Machine-learning estimates for known or invented materials (not simulated directly).

Task: estimate the ML-r²SCAN result for the (001) surface of LiCa2Ru7 [C222].
Answer: E_vac − E_F 2.53 eV

Task: estimate the ML-r²SCAN result for Sc₂CH₂ [Cm, monoclinic].
Answer: ħω_p 1.62 eV

Q: What does an ML model of a dielectric-dependent hybrid with spin–orbit coupling give for the silver niobate/BaₓSr₁₋ₓTiO₃ (x = 0.5) heterojunction, coherently strained to (001)-oriented Ba₀.₅Pb₀.₅Hf₀.₂₅Sn₀.₇₅O₃ (remark: this method failed a lab check)?
A: The valence-band offset (AgNbO₃ minus Ba₀.₅Sr₀.₅TiO₃) is 0.35 eV.

Task: estimate the ML-r²SCAN+rVV10 result for the YPd₃(110) (Pm3̄m)/AlGaAs₂(001) (P4̄m2) [zincblende (100)] interface (remark: this method failed a lab check).
Answer: interfacial work of separation 2.34 J/m²